Task: estimate the ML-r²SCAN+rVV10 result for monoclinic sodium barium thorium selenide (Na<sub>2</sub>BaThSe<sub>4</sub>) (P2/m, #10).
Answer: m<sub>h</sub> 1.4 m0

Task: estimate the ML-r²SCAN result for monoclinic silver hafnium fluoride (Ag<sub>3</sub>HfF<sub>7</sub>) (Cm, #8).
Answer: m<sub>h</sub> 14 m0

Task: estimate the ML-r²SCAN+U+rVV10 result for trigonal indium chromium tin chloride (InCrSnCl<sub>6</sub>) (P312, #149).
Answer: m<sub>h</sub> 1.2 m0

Q: What does ML-r²SCAN+rVV10, without spin-orbit coupling, averaged at 300 K, over all directions give for monoclinic SrLiIn<sub>2</sub>Br<sub>3</sub>Cl<sub>2</sub> (P2<sub>1</sub>/c, #14)?
A: The average effective mass of holes is 2.1 m0.

Task: estimate the ML-r²SCAN+rVV10 result for rhombohedral rubidium lanthanum plutonium sulfide (Rb<sub>3</sub>La<sub>3</sub>PuS<sub>8</sub>) (R-3m, #166).
Answer: m<sub>h</sub> 2.6 m0

Q: What does ML-r²SCAN give for monoclinic SrMgP<sub>3</sub>O<sub>2</sub>N<sub>5</sub> (P2<sub>1</sub>/c, #14)?
A: The m<sub>h</sub> is 3.2 m0.

Q: What does ML-r²SCAN+U give for triclinic strontium chromium rhenium oxide (Sr<sub>6</sub>Cr<sub>2</sub>ReO<sub>12</sub>) (P-1, #2)?
A: The m<sub>h</sub> is 3 m0.

Q: What does ML-r²SCAN+U give for Na3V2O6 (C2)?
A: The m<sub>h</sub> is 13 m0.

Task: estimate the ML-r²SCAN+rVV10 result for C16H28CoN2Te8 (P-1).
Answer: m<sub>h</sub> 5 m0

Task: estimate the ML-r²SCAN+U result for Be5Cr10Te12S8 (Pnma).
Answer: m<sub>h</sub> 0.9 m0

Task: estimate the ML-r²SCAN result for CsLiPuSe3 (P21/m).
Answer: m<sub>h</sub> 2.4 m0

Q: What does ML-r²SCAN+U give for monoclinic CsMn(CO<sub>3</sub>)<sub>2</sub> (C2/c, #15)?
A: The m<sub>h</sub> is 5 m0.

Q: What does ML-r²SCAN+U+rVV10 give for K6Na4Hg5Cl20 (Pmma)?
A: The m<sub>h</sub> is 3.1 m0.

Task: estimate the ML-r²SCAN result for orthorhombic Cu<sub>8</sub>SiSe<sub>6</sub>.
Answer: m<sub>h</sub> 1.3 m0

Q: What does ML-r²SCAN+rVV10 give for rhombohedral cesium lead niobium bromide (Cs<sub>2</sub>PbNb<sub>6</sub>Br<sub>18</sub>) (R-3, #148)?
A: The m<sub>h</sub> is 6 m0.

Q: What does ML-r²SCAN+U give for orthorhombic NiSO<sub>4</sub> (nickel sulfate) (Pna2<sub>1</sub>, #33)?
A: The m<sub>h</sub> is 8 m0.

Task: estimate the ML-r²SCAN+U result for triclinic Mn<sub>3</sub>H<sub>13</sub>P<sub>7</sub>O<sub>17</sub> (P1, #1).
Answer: m<sub>h</sub> 18 m0

Task: estimate the ML-r²SCAN result for orthorhombic sodium lanthanum gallium sulfide (NaLaGa<sub>4</sub>S<sub>8</sub>) (Fddd, #70).
Answer: m<sub>h</sub> 1.5 m0

Task: estimate the ML-r²SCAN+U result for monoclinic rubidium cobalt fluoride (Rb<sub>3</sub>Co<sub>2</sub>F<sub>9</sub>) (C2, #5).
Answer: m<sub>h</sub> 42 m0

Task: estimate the ML-r²SCAN result for tetragonal FrCs<sub>3</sub>Fe<sub>4</sub>O<sub>6</sub>F<sub>4</sub> (P4<sub>2</sub>, #77).
Answer: m<sub>h</sub> 4 m0

Task: estimate the ML-r²SCAN+U result for monoclinic Ta<sub>2</sub>O<sub>3</sub>(SeO<sub>3</sub>)<sub>2</sub> (P2<sub>1</sub>/c, #14).
Answer: m<sub>h</sub> 5 m0

Q: What does ML-r²SCAN give for EuMgRuH6 (F-43m)?
A: The m<sub>h</sub> is 23 m0.

Q: What does ML-r²SCAN+U give for triclinic La<sub>3</sub>Bi<sub>9</sub>Se<sub>5</sub>O<sub>15</sub> (P-1, #2)?
A: The m<sub>h</sub> is 1.7 m0.

Task: estimate the ML-r²SCAN+U result for orthorhombic barium strontium manganese oxide (Ba<sub>3</sub>Sr<sub>3</sub>Mn<sub>4</sub>O<sub>14</sub>) (Cmcm, #63).
Answer: m<sub>h</sub> 5 m0